Approximate values from a learned model:

Formula  Functional  Remark  p-type SBH [eV]
monoclinic SrAl4O7(001) contacted by body-centered tetragonal In(101)  ML-r²SCAN+rVV10 with HSE06 band edges  this method failed a lab check  3.69
R-3m Ti5Al2C3(0001) on Pnma Sb2Se3(100)  ML-r²SCAN+rVV10 with HSE06 band edges  this method failed a lab check  0.72
hexagonal MnTe(0001) contacted by cubic FeNi3(111)  ML-r²SCAN+rVV10 with HSE06 band edges  this method failed a lab check  0.22
rhombohedral Bi2Te3(0001) contacted by hexagonal NiAs(10-10)  ML-r²SCAN+rVV10 with HSE06 band edges  this method failed a lab check  0.64
cubic Mg3NF3(100) contacted by tetragonal YSi2(001)  ML-r²SCAN+rVV10 with HSE06 band edges  this method failed a lab check  3.17
orthorhombic Si2N2O(100) contacted by TaN(10-11) [P-6m2]  ML-r²SCAN+rVV10 with HSE06 band edges  this method failed a lab check  2.98
Fd-3m YPt2(100) on Pmc21 AlGaN2(100) [wurtzite (11-20)]  ML-r²SCAN+rVV10 with HSE06 band edges  this method failed a lab check  2.25
Fm-3m LaSe(100) on I4/mmm Sr2TiO4(001)  ML-r²SCAN+rVV10 with HSE06 band edges  this method failed a lab check  3.53
hexagonal GaN(10-10) contacted by ZrSi2-type HfGe2(010)  ML-r²SCAN+rVV10 with HSE06 band edges  this method failed a lab check  2.35
tetragonal InGaP2(100) [zincblende (110)] contacted by rhombohedral Bi(0001)  ML-r²SCAN+rVV10 with HSE06 band edges  this method failed a lab check  0.75
hexagonal GaN(0001)A contacted by hexagonal Re(0001), fit 3  ML-r²SCAN+rVV10 with HSE06 band edges  this method failed a lab check  1.92
Fm-3m YH2(110) on I4/mmm Ba2HfS4(001)  ML-r²SCAN+rVV10 with HSE06 band edges  this method failed a lab check  2.28
orthorhombic PdSe2(001) contacted by antiperovskite Ti3AlN(110)  ML-r²SCAN+rVV10 with HSE06 band edges  this method failed a lab check  0.26
P42/mnm TaO2(100) on F-43m InP(110)  ML-r²SCAN+rVV10 with HSE06 band edges  this method failed a lab check  1.20
chalcopyrite-type CuPN2(100) contacted by hexagonal MgB2(10-11)  ML-r²SCAN+rVV10 with HSE06 band edges  this method failed a lab check  1.25
monoclinic Nb2O5(100) contacted by cubic RuAl(110)  ML-r²SCAN+rVV10 with HSE06 band edges  this method failed a lab check  3.54
defect chalcopyrite ZnIn2Se4(100) contacted by bcc Cr(100)  ML-r²SCAN+rVV10 with HSE06 band edges  this method failed a lab check  1.10
tetragonal Cu2HgSiTe4(001) contacted by cubic Co2MnSi(111)  ML-r²SCAN+rVV10 with HSE06 band edges  this method failed a lab check  0.28
Fm-3m Al(110) on Fm-3m ZrO2(111)  ML-r²SCAN+rVV10 with HSE06 band edges  this method failed a lab check  4.11
tetragonal BaCu2O2(001) contacted by bcc Nb(110)  ML-r²SCAN+rVV10 with HSE06 band edges  this method failed a lab check  2.08
I4/mmm In(110) on Pbam Pb3O4(100)  ML-r²SCAN+rVV10 with HSE06 band edges  this method failed a lab check  1.74
tetragonal ZnP2(001) contacted by marcasite-type NiSb2(010)  ML-r²SCAN+rVV10 with HSE06 band edges  this method failed a lab check  1.05
monoclinic ScNbO4(010) contacted by bcc Mo(110)  ML-r²SCAN+rVV10 with HSE06 band edges  this method failed a lab check  4.33
c-BN(100) contacted by fcc Pt(111), fit 2  ML-r²SCAN+rVV10 with HSE06 band edges  this method failed a lab check  2.03